Sr2Ca2In2N (I41/amd) by ML-r2SCAN meta-GGA → states at Fermi level 0.332 per eV per atom
TbMg₂Be₂B₁₃ (No. 5) by ML-r2SCAN+rVV10 → states at Fermi level 0.068 per eV per atom
Pd₂₃HgSb₁₂Ge₁₂ (No. 146) by ML-r2SCAN meta-GGA → states at Fermi level 0.355 per eV per atom
La₂RhIr₄In₄ (No. 69) by ML-r2SCAN meta-GGA → states at Fermi level 0.575 per eV per atom